Estimates, from a fitted model

For each compound: ML-estimated T_m [K]; ML-estimated energy of formation [eV/atom]
Tl₂RbF₇: 810 -2.1
Al₆Zn₂Zr₃: 1600 -0.54
Pb₂La: 1400 -0.62
Ag₁.₂Li₀.₈S: 1100 -0.66
La₁.₉₈Nd₀.₀₂O₃: 2400 -3.7
OsSnLu₂O₇: 2000 -2.6
Ge2H2S3: 440 -0.23
Ag₀.₈InMn₀.₂Se₂: 1100 -0.51